crystal	space group	case	theory	remark	transition level below conduction band (0/-1) [eV]
thortveitite-type lutetium pyrosilicate	-	Mg-on-Lu substitution (Mg_{Lu})	ML-HSE06	further charges may be stable	5.31
Cs2SO3	P21/c	C-on-O substitution (C_{O})	ML-HSE06	further charges may be stable	2.14
NiB32As32	P-43m	As-on-Ni antisite defect (As_{Ni})	ML-r2SCAN with HSE06 band edges	further charges may be stable	0.12
ordered GaAs0.5P0.5	I-42d	Sn-on-Ga substitution (Sn_{Ga})	ML-r2SCAN+rVV10 with HSE06 band edges	further charges may be stable	0.06
copper scandium gallium sulfide (Cu2ScGaS4)	I-4	N-on-S substitution (N_{S})	ML-HSE06	further charges may be stable	2.01
cadmium germanium phosphide (CdGeP2)	I-42d	Co-on-Cd substitution (Co_{Cd})	ML-DD-RSH-CAM	further charges may be stable	0.50
C10H4O2S4	P-1	S-on-H antisite defect (S_{H})	ML-DD-RSH-CAM	further charges may be stable	0.85
Sc2Se3	C2/m	F on Se's site	ML-DD-RSH-CAM	further charges may be stable	0.01
Cu2SiAsS2	P21/c	N-on-S substitution (N_{S})	ML-DD-RSH-CAM	further charges may be stable	1.36
silver indium tin telluride (AgInSnTe4)	P-4	Ag vacancy (V_{Ag})	ML-DD-RSH-CAM	further charges may be stable	1.22
Ca3SiO	Imma	Al on Si's site	ML-r2SCAN with HSE06 band edges	further charges may be stable	0.51
calcium zinc gallium sulfide (Ca4Zn2Ga2S9)	Pnma	Zn-on-S antisite defect (Zn_{S})	ML-DD-RSH-CAM	further charges may be stable	0.88
gallium(III) sulfide (Ga2S3)	P21/c	Mn-on-Ga substitution (Mn_{Ga})	ML-r2SCAN+rVV10 with HSE06 band edges	further charges may be stable	2.21
neodymium silver sulfide (NdAgS2)	P21/c	S vacancy (V_{S})	ML-r2SCAN with HSE06 band edges	further charges may be stable; 4f levels left out	0.02
Cu2HgSiSe3S	Cm	Al on Si's site	ML-r2SCAN with HSE06 band edges	further charges may be stable	1.03
Ba-Mg-Bi compound BaMg2Bi2	P-3m1	Li-on-Mg substitution (Li_{Mg})	ML-r2SCAN+rVV10 with HSE06 band edges	further charges may be stable	1.13
AgLu2Se3Cl	P21/m	Mg on Lu's site	ML-HSE06	further charges may be stable	2.07
BaGeO3	Pm-3m	N on O's site	ML-r2SCAN with HSE06 band edges	further charges may be stable	0.07
Ag2CdSiTe2S2	C2	S vacancy	ML-r2SCAN with HSE06 band edges	further charges may be stable	0.25
silver niobium sulfide (Ag3NbS4)	P-43m	H interstitial (H_{i})	ML-HSE06	further charges may be stable	0.88
Y3ONS2	C2/m	P-on-S substitution (P_{S})	ML-HSE06	further charges may be stable	2.05
ordered Cd0.25Zn0.75S	I-42m	Zn-on-S antisite defect (Zn_{S})	ML-HSE06	further charges may be stable	0.19
thulium silver selenide (TmAgSe2)	P212121	Au-on-Tm substitution (Au_{Tm})	ML-r2SCAN with HSE06 band edges	further charges may be stable; 4f levels left out	1.77
AgInS2	I-42d	Cl on S's site	ML-HSE06	further charges may be stable	0.01
KSbS3	P21	Sb on S's site	ML-r2SCAN+rVV10 with HSE06 band edges	further charges may be stable	1.22
potassium lanthanum telluride (KLaTe2)	R-3m	Mg-on-La substitution (Mg_{La})	ML-r2SCAN+rVV10 with HSE06 band edges	further charges may be stable	1.80
gold scandium oxide (AuScO2)	P63/mmc	O self-interstitial (O_{i})	ML-r2SCAN with HSE06 band edges	further charges may be stable	1.83
SnPO3F	P21/c	N on O's site	ML-HSE06	further charges may be stable	3.40
potassium silver tantalum telluride (KAg2TaTe4)	Ama2	Sb-on-Te substitution (Sb_{Te})	ML-HSE06	further charges may be stable	1.21
barium zinc phosphide (BaZn2P2)	P-3m1	P self-interstitial (P_{i})	ML-r2SCAN with HSE06 band edges	further charges may be stable	0.51
strontium gallium oxide (Sr5Ga6O14)	Cmc21	O self-interstitial (O_{i})	ML-r2SCAN with HSE06 band edges	further charges may be stable	2.21
ZrSi3O8	P3221	O self-interstitial (O_{i})	ML-r2SCAN with HSE06 band edges	further charges may be stable	3.37